Calculated results with some random noise added

| Formula | Space group | System | Method | Remark | Result |
|---|---|---|---|---|---|
| zinc-blende BAs | - | one H atom in an interstitial position with a vacant As site as its nearest neighbour | approximate HSE06 | v_As–H_i(0) can rearrange into a lower defect; v_As–H_i can rearrange into a lower defect; v_As(0) can rearrange into a lower defect | fixed-charge binding energy for v_As(0) + H_i(0) → v_As–H_i(0) 4.12 eV |
| wurtzite GaN | P63mc | one B atom in place of a host Ga atom as a nearest neighbour of Sn substituting for Ga | approximate HSE06 | - | energy released by the reaction B_Ga(0) + Sn_Ga(+1) → B_Ga–Sn_Ga(+1) 0.05 eV |
| cubic Sc2O3 | Ia-3 | Si on Sc's site next to Zr on Sc's site | approximate HSE06 | - | fixed-charge binding energy for Si_Sc(+1) + Zr_Sc(+1) → Si_Sc–Zr_Sc(+2) 0.07 eV |
| polar orthorhombic HfO2 | - | Ti_Hf-V_Hf complex | approximate HSE06 | Ti_Hf–v_Hf(-4) may not be converged; Ti_Hf–v_Hf(-5) may not be converged; Ti_Hf–v_Hf can rearrange into a lower defect | E(-4/-5) − E_VBM 4.76 eV |
| SiGe, ordered as zinc blende (the real alloy is random) | - | substitutional B on the Si sublattice next to a F_i interstitial | approximate HSE06 | B_Si–F_i(0) can rearrange into a lower defect; B_Si–F_i can rearrange into a lower defect; B_Si(-1) can rearrange into a lower defect; F_i(+1) can rearrange into a lower defect; F_i can rearrange into a lower defect | defect-pair binding energy for B_Si(-1) + F_i(+1) → B_Si–F_i(0) 0.77 eV |
| monoclinic ZrO2 | - | Ti replacing a Zr atom beside N at an O site | approximate HSE06 | - | reaction energy gain for N_O(-1) + Ti_Zr(-1) → N_O–Ti_Zr(-2) -0.57 eV |
| 2H-MoS2 | - | V_S defect with substitutional Ta on the Mo site as its nearest neighbour | approximate HSE06 | - | binding energy in the neutral charge state -0.33 eV |
| cuprite Cu2O | - | Mg-on-Cu substitution as a nearest neighbour of the H_i defect | approximate HSE06 | the host may rearrange around Mg_Cu–H_i(0) | charge-neutral pair binding energy 2.01 eV |
| 4H-SiC | - | Cl_C-V_C complex | approximate HSE06 | - | binding energy (positive if they attract) (Cl_C(+3) + v_C(0) → Cl_C–v_C(+3)) 1.11 eV |
| bixbyite Y2O3 | - | Y vacancy and the V_O defect side by side | approximate HSE06 | - | binding energy, neutral complex from neutral partners 5.77 eV |
| α-quartz SiO2 | - | first-neighbour pair formed by the K interstitial and Sn substituting for Si | approximate HSE06 | the host may rearrange around Sn_Si–K_i(-1) | +1/-1 thermodynamic level (from VBM) 4.3 eV |
| germanium | - | complex of S replacing a Ge atom and S replacing a Ge atom | approximate HSE06 | - | binding energy evaluated at the valence band's top 1.8 eV |
| wurtzite AlN | P63mc | nearest-neighbor pair of a Ge atom occupying an Al site and a Be_Al substitution | approximate HSE06 | - | binding energy (positive if they attract) (Be_Al(0) + Ge_Al(+1) → Be_Al–Ge_Al(+1)) -0.24 eV |
| HfZrO4 | Pc | Ga on Hf's site next to Ta on Hf's site, an ordered alloy | approximate HSE06 | the host may rearrange around Ga_Hf–Ta_Hf(+2); the host may rearrange around Ga_Hf(+1) | equilibrium binding energy at the host's own trapped hole's level 0.02 eV |
| cubic diamond (C) | - | Si on C's site next to interstitial H | approximate HSE06 | Si_C–H_i(0) is lower with its parts further apart | transition level below conduction band (+1/0) 3.17 eV |
| β-Si3N4 | - | Ti on the Si sublattice in the first coordination shell of the C_Si substitutional defect | approximate HSE06 | - | complex binding energy, C_Si(+1) + Ti_Si(0) → C_Si–Ti_Si(+1) 0.89 eV |
| crystalline InGaZnO4, with Ga and Zn ordered in rows | - | Hf at an In site beside Ga in place of one Zn atom | approximate HSE06 | - | binding energy at E_F = mid-gap -0.37 eV |
| zinc-blende GaAs | F-43m | substitutional Mg on the Ga site in the first coordination shell of a vacant As site | approximate HSE06 | v_As can rearrange into a lower defect | complex binding energy with E_F at mid-gap 0.56 eV |
| zinc-blende GaSb | F-43m | Sb vacancy | approximate HSE06 | v_Sb(-1) can rearrange into a lower defect; v_Sb can rearrange into a lower defect | position of the +1/-1 level above the VBM 0.38 eV |
| MgO | Fm-3m | single N atom replacing O directly beside a vacancy left by a missing Mg atom | approximate HSE06 | N_O–v_Mg(+5) may not be converged; N_O–v_Mg can rearrange into a lower defect; N_O(+4) may not be converged | binding energy of the complex formed via N_O(+4) + v_Mg(+1) → N_O–v_Mg(+5) 5.44 eV |
| Al | Fm-3m | Re migration by the vacancy mechanism, fcc, on Al's site, paired with a vacancy of Al | approximate r2SCAN | The lowest form has the vacancy as far from the guest as the definition allows, so they may repel, and be kept together only by the definition | kinetic barrier to long-range diffusion (in all three dimensions) 3.01 eV |
| β-Ga2O3 | - | Cl on the O sublattice adjacent to a single Fe atom replacing Ga | approximate HSE06 | - | binding energy of the neutral pair 1.13 eV |
| ZnSe | F-43m | +1 state of the interstitial Ag atom, zinc-blende | approximate r2SCAN | - | migration barrier (in all three dimensions) 0.69 eV |
| rhombohedral LaAlO3 | - | Ca-on-La substitution and the F_O substitutional defect side by side | approximate HSE06 | - | position of the +1/0 level above the VBM 0.13 eV |